Machine-learning estimates, not calculations

Calculations on the tetragonal Ga2Te5(121)/defect chalcopyrite ZnAl2Te4(100) interface with ML-r2SCAN+rVV10 yield a work of separation of 0.39 J/m^2.
Calculations on P4/mbm YB4(001) on I4/mmm In(110) with ML-r2SCAN+rVV10 yield a work of separation of 2 J/m^2.
Calculations on the cubic Pd3Sn(111)/cubic YPd3(111) interface with ML-r2SCAN+rVV10 yield a work of separation of 3.37 J/m^2.
With ML-r2SCAN+rVV10, we obtain for Ir(111) deposited on CaMoO4(112) (scheelite type) (remark: this method failed a lab check: a work of adhesion's change between two substrates) a work of separation of 0.88 J/m^2.
With ML-r2SCAN+rVV10, we obtain for the orthorhombic NiSi(011)/monoclinic TiO(20-1) interface a work of separation of 2.29 J/m^2.
With ML-r2SCAN+rVV10, we obtain for the orthorhombic Cu3Ge(001)/bct Pa(110) interface a work of separation of 3.05 J/m^2.
Calculations on the marcasite-type NiSb2(010)/cubic LaMg(100) interface with ML-r2SCAN+rVV10 yield a work of separation of 2.97 J/m^2.
With ML-r2SCAN+rVV10, we obtain for the tetragonal TaO2(100)/tetragonal LaOF(001) interface (remark: this method failed a lab check: work of separation) a work of separation of 1.86 J/m^2.
With ML-r2SCAN+rVV10, we obtain for Rh(111) deposited on B-terminated MgB2(0001) (aluminium diboride type) (remark: this method has passed no lab check, and failed one on pairs that react) a work of separation of 5.35 J/m^2.
Calculations on the β′-TaRu(111)/tetragonal ThOTe(001) interface with ML-r2SCAN+rVV10 (remark: this method failed a lab check: work of separation) yield a work of separation of 1.66 J/m^2.
With ML-r2SCAN+rVV10, we obtain for the cubic LaH2(110)/cubic ScF3(110) interface (remark: this method failed a lab check: work of separation) a work of separation of 0.9 J/m^2.
Calculations on P6/mmm YbSi2(11-21) on P63mc MoN(10-11) with ML-r2SCAN+rVV10 yield a work of separation of 2.45 J/m^2.
Calculations on the tetragonal Mn3Ga(001)/kesterite Cu2ZnSnS4(100) interface with ML-r2SCAN+rVV10 (remark: this method failed a lab check: work of separation) yield a work of separation of 2.33 J/m^2.
Calculations on the L21 Co2FeAl(110)/cubic CoGa(110) interface with ML-r2SCAN+rVV10 yield a work of separation of 4.69 J/m^2.
With ML-r2SCAN+rVV10, we obtain for the rhombohedral Sr2NBr(0001)/tetragonal Bi2O2Te(112) interface a work of separation of 0.39 J/m^2.
Calculations on Pm-3n Mo3Si(110) on P3121 BeF2(10-10) with ML-r2SCAN+rVV10 (remark: this method failed a lab check: work of separation) yield a work of separation of 0.96 J/m^2.
Calculations on P63/mmc Hf(10-10) on Pbcn V2C(010) with ML-r2SCAN+rVV10 yield a work of separation of 4.85 J/m^2.
Calculations on the cubic Laves phase HfMo2(111)/cubic YIr2(111) interface with ML-r2SCAN+rVV10 yield a work of separation of 6.19 J/m^2.
Calculations on the cubic ScSe(100)/D022 NbGa3(112) interface with ML-r2SCAN+rVV10 yield a work of separation of 1.48 J/m^2.
Calculations on Sb(0001) deposited on W2C(101) (ζ-Fe2N type) with ML-r2SCAN+rVV10 (remark: this method has passed no lab check, and failed one on pairs that react) yield a work of separation of 1.76 J/m^2.
Calculations on the tetragonal NbAs(001)/hexagonal Cr2AlC(0001) interface with ML-r2SCAN+rVV10 yield a work of separation of 5.06 J/m^2.
With ML-r2SCAN+rVV10, we obtain for the tetragonal Ti4O5(001)/rutile IrO2(110) interface a work of separation of 4.46 J/m^2.
With ML-r2SCAN+rVV10, we obtain for the orthorhombic Ag3Sn(001)/orthorhombic CaAg(111) interface a work of separation of 1.65 J/m^2.
Calculations on the fcc Ac(100)/cubic NbN(100) interface with ML-r2SCAN+rVV10 yield a work of separation of 1.72 J/m^2.
With ML-r2SCAN+rVV10, we obtain for the fcc Pt(111)/rhombohedral Ni3Se2(10-11) interface a work of separation of 2.28 J/m^2.
With ML-r2SCAN+rVV10, we obtain for the hexagonal Cd(10-11)/tetragonal PdHg(111) interface a work of separation of 2.41 J/m^2.
Calculations on the tetragonal Cr5B3(101)/tetragonal ZrS(001) interface with ML-r2SCAN+rVV10 yield a work of separation of 2.26 J/m^2.
Calculations on the rhombohedral Sr2NBr(10-14)/orthorhombic LaYO3(100) interface with ML-r2SCAN+rVV10 yield a work of separation of 0.82 J/m^2.
With ML-r2SCAN+rVV10, we obtain for the tetragonal SrGa4(101)/cubic GaAs(100) interface (remark: this method failed a lab check: work of separation) a work of separation of 1.45 J/m^2.
Calculations on Ag(111) deposited on Si-terminated W5Si3(110) (W5Si3 type) with ML-r2SCAN+rVV10 (remark: this method has passed no lab check, and failed one on pairs that react) yield a work of separation of 2.07 J/m^2.
With ML-r2SCAN+rVV10, we obtain for Cu(001) on LaAlO3(11−20) (rhombohedral perovskite structure) (remark: this method failed a lab check: a work of adhesion's change between two substrates) a work of separation of 1.19 J/m^2.
With ML-r2SCAN+rVV10, we obtain for Mg(0001) on Ti2N(110) (anti-rutile structure) (remark: this method has passed no lab check, and failed one on pairs that react) a work of separation of 2.2 J/m^2.